Surrogate-model predictions

ML-predicted hybrid DFT (HSE06) gives a defect pair of S on the Si site and Ga on the Si site in 4H-silicon carbide an association energy (Fermi level at the valence band maximum, isolated defects minus complex) of 0.82 eV.

surrogate hybrid DFT (HSE06) gives Feᵢ migration in monoclinic hafnium oxide (q = +2) a migration barrier of 3.51 eV.